Surrogate-model predictions for possibly hypothetical materials (not calculations).

amorphous (HfO2)0.559(BaO)0.366(Ta2O5)0.075; ML-r2SCAN+rVV10 (remark: a learned potential made the glass); density: 7.51 g/cm³